Surrogate-model predictions

ML-predicted hybrid DFT (HSE06) run on diamond-cubic Ge in Fd-3m, As on Ge's site next to Zn on Ge's site finished: E_bind (Fermi level at the valence band maximum, isolated defects minus complex) = 0.87 eV